Surrogate-model predictions

Formula  Theory  Remark  Result
hexagonal NbN(10-10)/rock-salt NiO(100)  estimated r²SCAN+rVV10  this method failed a lab check: work of separation  separation work 2.49 J m⁻²
cubic InAs(111)A/rhombohedral Cs2O(0001)  estimated r²SCAN+rVV10  -  separation work 0.32 J m⁻²
Imm2 Cu2SnTe3(010) on Fm-3m NbN(100)  estimated r²SCAN+rVV10  -  separation work 0.88 J m⁻²
cubic CuCl(100)/orthorhombic SiS2(010)  estimated r²SCAN+rVV10  -  separation work 0.4 J m⁻²
α-Al(110)/hexagonal LaGa2(10-12)  estimated r²SCAN+rVV10  -  separation work 2 J m⁻²
hexagonal YGa2(10-11)/tetragonal Pd4Se(110)  estimated r²SCAN+rVV10  -  separation work 3.6 J m⁻²
Pnma NdScO3(100) on F-43m SiGe(110)  estimated r²SCAN+rVV10  -  separation work 1.93 J m⁻²
Pnma ZrGe(010) on Pm-3n Nb3Te(110)  estimated r²SCAN+rVV10  -  separation work 3.92 J m⁻²
Fm-3m ScS(100) on Pm-3m NiAl(110)  estimated r²SCAN+rVV10  -  separation work 1.46 J m⁻²
Mo2C(111) (ζ-Fe2N structure) covered by Ga(010)  estimated r²SCAN+rVV10  this method has passed no lab check, and failed one on pairs that react  ideal work of separation (W_sep) 3.05 J m⁻²
P63/mmc V2GaC(10-10) on P63/mcm Ti5Si3(10-10)  estimated r²SCAN+rVV10  -  separation work 3.18 J m⁻²
hexagonal WC(11-20)/orthorhombic CsCuO(110)  estimated r²SCAN+rVV10  this method failed a lab check: work of separation  separation work 0.61 J m⁻²
rhombohedral LaCuO3(11-20)/cubic CaF2(110)  estimated r²SCAN+rVV10  this method failed a lab check: work of separation  separation work 0.86 J m⁻²
orthorhombic Mo2C(010)/hexagonal Hf2S(0001)  estimated r²SCAN+rVV10  -  separation work 4.97 J m⁻²
L21 Co2MnSn(100)/tetragonal CoPt(001)  estimated r²SCAN+rVV10  -  separation work 4.55 J m⁻²
P-3m1 TiSe2(0001) on Fm-3m MgS(100)  estimated r²SCAN+rVV10  this method failed a lab check: work of separation  separation work 0.3 J m⁻²